# ML estimates

ML-r²SCAN gives Cu₃Ge₄Zn₂ (C2/m, No. 12) a 11 component of the elastic stiffness tensor in Voigt notation of 138 GPa.